ML-r2SCAN+rVV10 with HSE06 band edges gives a film of monoclinic zirconium molybdate (001) on hexagonal barium selenide (11-20) a valence band offset E<sub>v</sub>(ZrMo<sub>2</sub>O<sub>8</sub>) − E<sub>v</sub>(BaSe) of -3.1 eV.